ML-DFT-r2SCAN predicts that a CdO$_{2}$(101) slab (Pnma, no. 62) has an adsorption energy of H2O by r2SCAN of -0.82 eV.
ML-RPBE gives a Pu$_{5}$Zn$_{3}$(001) slab (P4/mmm, no. 123) an adsorption energy of CO by RPBE of -1.70 eV.
ML-DFT-r2SCAN predicts that a Sr$_{2}$Zn$_{2}$Al(20-3) slab (C2/m, no. 12) has an adsorption energy of H by r2SCAN of -0.57 eV.
ML-RPBE gives a LaTl$_{8}$Bi$_{7}$O$_{24}$(11-20) slab (R3m, no. 160) an adsorption energy of OH by RPBE of 1.24 eV.
ML-RPBE gives a RhH$_{3}$(10-13) slab (P-3m1, no. 164) an adsorption energy of H by RPBE of 0.06 eV.
ML-DFT-r2SCAN gives a CaBr(0001) slab (R-3m, no. 166) an adsorption energy of H by r2SCAN of -0.36 eV.
an ML model of the study of adsorption in HSE06 (starting from r²SCAN's structures) predicts that a NiRhSi$_{2}$(110) slab (Pmc2$_{1}$, no. 26) has an adsorption energy of H by HSE06 of -0.60 eV.
an ML model of the study of adsorption in HSE06+D4 (starting from r²SCAN's structures) gives the (111) surface of W2B (Pbcn) an adsorption energy of H by HSE06+D4 of -1.16 eV.
ML-RPBE gives a Sr$_{4}$Ti$_{4}$CN$_{7}$(110) slab (P-42m, no. 111) an adsorption energy of COOH by RPBE of -1.77 eV.
an ML model of the study of adsorption in HSE06 (starting from r²SCAN's structures) predicts that a ZrCuAl$_{3}$(131) slab (Cmmm, no. 65) has an adsorption energy of S by HSE06 of -2.51 eV.
ML-DFT-r2SCAN gives a FeOsZn$_{4}$(100) slab (F-43m, no. 216) an adsorption energy of OOH by r2SCAN of 2.91 eV.
ML-RPBE predicts that a SnAg$_{2}$GeS$_{4}$(10-14) slab (P3$_{1}$21, no. 152) has an adsorption energy of H by RPBE of 0.05 eV.
ML-RPBE gives the (110) surface of Ni (Im-3m) an adsorption energy of H by RPBE of -0.39 eV.
ML-RPBE predicts that a LaCr$_{2}$B$_{2}$Te$_{5}$Ru$_{3}$(111) slab (Fddd, no. 70) has an adsorption energy of O by RPBE of -0.57 eV.
ML-RPBE gives a Ta$_{4}$Nb$_{3}$CuAg$_{9}$Ir$_{3}$(110) slab (P4/mmm, no. 123) an adsorption energy of C by RPBE of 1.74 eV.
ML-RPBE predicts that an Y$_{5}$Ga$_{5}$O$_{8}$F$_{14}$(111) slab (Pmn2$_{1}$, no. 31) has an adsorption energy of CH3 by RPBE of 0.95 eV.
ML-RPBE predicts that a NpCu$_{4}$Ca$_{2}$(0001) slab (R-3m, no. 166) has an adsorption energy of H by RPBE of -0.39 eV.
ML-DFT-r2SCAN gives a Ta$_{2}$C(0001) slab (P-3m1, no. 164) an adsorption energy of NH3 by r2SCAN of -1.48 eV.
ML-RPBE gives a Cs$_{7}$Cu$_{3}$As$_{2}$(10-10) slab (P-3m1, no. 164) an adsorption energy of N by RPBE of 1.04 eV.
ML-RPBE gives a LiZnN(001) slab (Pmma, no. 51) an adsorption energy of H by RPBE of -0.17 eV.
ML-RPBE gives an Y$_{8}$Ni$_{9}$Sb$_{4}$IrRh$_{2}$(301) slab (I4/m, no. 87) an adsorption energy of H by RPBE of -0.79 eV.
ML-RPBE predicts that a PrTa$_{3}$In$_{7}$Te$_{21}$(10-10) slab (P-6, no. 174) has an adsorption energy of H by RPBE of -0.22 eV.
ML-RPBE gives an Au$_{2}$Zn$_{3}$(10-13) slab (P-3m1, no. 164) an adsorption energy of O by RPBE of 0.60 eV.
an ML model of the study of adsorption in HSE06+D4 (starting from r²SCAN's structures) gives a SrCa$_{2}$LaC$_{8}$(10-13) slab (P-3m1, no. 164) an adsorption energy of CO by HSE06+D4 of -1.09 eV.